Estimated by a model fitted to DFT

Calculations on Fd-3m PrPt2(100) on P6/mmm YCo5(10-10) with ML-estimated r2SCAN+rVV10 yield a work of separation of 3.76 J/m2. Calculations on the Ga(001) (Cmce)/Bi2Te3(0001) (R-3m) interface with ML-estimated r2SCAN+rVV10 (remark: this method failed a lab check: work of separation) yield a work of separation of 0.5 J/m2.